Learned estimates of DFT results for known or invented materials.

When the interface of GaSb with In0.0625Al0.9375P0.125Sb0.875 grown on GaAs(110) is calculated with ML-HSE06+SOC (remark: this method failed a lab check), the conduction band offset Ec(In0.0625Al0.9375P0.125Sb0.875) − Ec(GaSb) is -0.18 eV.
We ran ML-HSE06+SOC on the interface of GeSn (Sn content 12.5%) with GaAs grown on GaAs(001) (remark: this method failed a lab check) and found that its conduction band offset Ec(GaAs) − Ec(Ge0.875Sn0.125) is 0.12 eV.
When the interface of InAs with InAlP (In content 62.5%) grown on Al0.1875Ga0.8125Sb(001) is calculated with ML-HSE06+SOC (remark: this method failed a lab check), the conduction band offset Ec(In0.625Al0.375P) − Ec(InAs) is 0.86 eV.
When the interface of AlSb with In0.8125Al0.1875As0.9375Sb0.0625 grown on InAs(110) is calculated with ML-HSE06+SOC (remark: this method failed a lab check), the conduction band offset Ec(In0.8125Al0.1875As0.9375Sb0.0625) − Ec(AlSb) is -1.15 eV.
When the interface of In0.5Ga0.5As0.9375P0.0625 with In0.25Al0.625Ga0.125As grown on GaAs(001) is calculated with ML-HSE06+SOC (remark: this method failed a lab check), the conduction band offset Ec(In0.25Al0.625Ga0.125As) − Ec(In0.5Ga0.5As0.9375P0.0625) is 0.61 eV.
When the interface of In0.875Ga0.125As0.375P0.625 with In0.0625Al0.9375As0.5625Sb0.4375 grown on InP(001) is calculated with ML-HSE06+SOC (remark: this method failed a lab check), the conduction band offset Ec(In0.0625Al0.9375As0.5625Sb0.4375) − Ec(In0.875Ga0.125As0.375P0.625) is 0.77 eV.
We ran ML-HSE06+SOC on the interface of AlGaSb (Al content 18.75%) with AlP grown on GaSb(001) (remark: this method failed a lab check) and found that its conduction band offset Ec(AlP) − Ec(Al0.1875Ga0.8125Sb) is -0.64 eV.
We ran ML-HSE06+SOC on the interface of AlGaAs (Al content 75%) with GaAs grown on GaAs(110) (remark: this method failed a lab check) and found that its conduction band offset Ec(GaAs) − Ec(Al0.75Ga0.25As) is -0.22 eV.
We ran ML-HSE06+SOC on the interface of AlAs0.1875P0.3125Sb0.5 with Al0.25Ga0.75As0.625P0.375 grown on InP(001) (remark: this method failed a lab check) and found that its conduction band offset Ec(Al0.25Ga0.75As0.625P0.375) − Ec(AlAs0.1875P0.3125Sb0.5) is -0.12 eV.
When In0.8125Ga0.1875P/Ge on Ge(001) is calculated with ML-HSE06+SOC (remark: this method failed a lab check), the conduction band offset Ec(Ge) − Ec(In0.8125Ga0.1875P) is 0.02 eV.
When the interface of In0.25Al0.125Ga0.625As with AlGaAs (Al content 87.5%) grown on InP(110) is calculated with ML-HSE06+SOC (remark: this method failed a lab check), the conduction band offset Ec(Al0.875Ga0.125As) − Ec(In0.25Al0.125Ga0.625As) is 0.64 eV.
When the interface of InGaAs (In content 50%) with InAlP (In content 87.5%) grown on GaAs0.25Sb0.75(110) is calculated with ML-HSE06+SOC (remark: this method failed a lab check), the conduction band offset Ec(In0.875Al0.125P) − Ec(In0.5Ga0.5As) is 0.44 eV.